ML estimates (not first-principles results).

We ran ML-r²SCAN+rVV10 on trigonal Rb4NaLiPa2Te8 (P3c1) and found that its Debye temperature of the mean phonon frequency is 183 K.